Crystal; Space group; Theory; Result
BaAg3In3; Pmmn; ML-r²SCAN; R at λ = 550 nm 64.3 %
CdSTe (Te content 25%)/In0.8125Al0.1875As0.6875P0.3125 interface (substrate: GaSb(001)); -; ML-HSE06 with spin–orbit coupling; estimated Eg(second layer) 0.76 eV
Sr3In4; Immm; ML-r²SCAN; R at λ = 550 nm 55.7 %
Ca2Nd2FeNb3O14; P2/c; ML-r²SCAN+U shifted to the HSE06 gap; direct absorption edge (α = 1 μm⁻¹) 3.90 eV